Values estimated by a neural network for possibly hypothetical materials (not first-principles results):

CuMnF6 (space group I-42d), at a temperature of 300 K; ML-r2SCAN+U; κ_lat (c axis): 4 W/m-K
Sr4PdTi2O10 (space group Amm2), at a temperature of 300 K; ML-DFT (r2SCAN); κ_lat (c axis): 2.3 W/m-K
HoCuO2 (space group R-3m), at a temperature of 300 K; ML-DFT (r2SCAN); κ_lat (c axis): 22 W/m-K
CaMg2CdO4 (space group C2/c), at a temperature of 300 K; ML-DFT (r2SCAN); κ_lat (c axis): 7 W/m-K
LuRhO3 (space group Pnma), at a temperature of 300 K; ML-DFT (r2SCAN); κ_lat (c axis): 4 W/m-K
Ba4Cu3Bi3W3O22 (space group I222), at 300 K; ML-DFT (r2SCAN); κ_lat (c axis): 1.1 W/m-K
ordered MgSn0.75Si0.25N2 (space group R-3m), at a temperature of 300 K; ML-DFT (r2SCAN); κ_lat (c axis): 8 W/m-K
CdIn4As4Se (space group R3m), at 300 K; ML-r2SCAN+rVV10; κ_lat (c axis): 8 W/m-K
MnYAlO4 (space group Imma), at a temperature of 300 K; ML-DFT (r2SCAN); κ_lat (c axis): 7 W/m-K
ordered Ba0.8Ca0.2F2 (space group I4/m), at a temperature of 300 K; ML-DFT (r2SCAN); κ_lat (c axis): 3.0 W/m-K
KLiGdNbO5 (space group P4/nmm), at a temperature of 300 K; ML-DFT (r2SCAN); κ_lat (c axis): 1.9 W/m-K
Ca2MoO5 (space group C2), at 300 K; ML-DFT (r2SCAN); κ_lat (c axis): 6 W/m-K